Approximate values from a learned model for materials that may not exist

| Formula | Space group | Theory | Remark | non-SOC r2SCAN band gap [eV] |
|---|---|---|---|---|
| Sm6SeO12 | R-3 | ML-DFT-r2SCAN | 4f levels left out | 2.53 |
| monoclinic Na₃LaY₂Te₆ | #12 | ML-DFT-r2SCAN | - | 1.63 |
| orthorhombic Ag₂SiCaS₄ | #40 | ML-DFT-r2SCAN | - | 1.91 |
| monoclinic C₈H₁₂BGaIAs₄S₂ | #12 | ML-DFT-r2SCAN | - | 2.09 |
| hexagonal SrMnH₉ | #194 | ML-DFT-r2SCAN | - | 3.20 |
| monoclinic FePO₂(SeO₃)₂ | #6 | ML-DFT-r2SCAN | - | 1.84 |
| tetragonal Mg₂BeAsN | #123 | ML-DFT-r2SCAN | - | 0.63 |
| orthorhombic Na₅InO₄ | #61 | ML-DFT-r2SCAN | - | 2.33 |
| monoclinic SrBiCuSe₃ | #14 | ML-DFT-r2SCAN | - | 0.94 |
| monoclinic BiAs₃Se₆ | #11 | ML-DFT-r2SCAN | - | 0.65 |
| monoclinic CsYV₂O₇ | #14 | ML-DFT-r2SCAN | - | 3.57 |
| triclinic H₁₆C₁₀S₂BrNO₂ | #2 | ML-DFT-r2SCAN | - | 3.09 |